Crystal, Space group, System, Theory, Migration barrier [eV]
Ti2Sc2O7, Fd-3m, "Sc vacancy hopping, ion charge: 3, path: the easiest", ML-HSE06 on a learned potential's paths, 1.7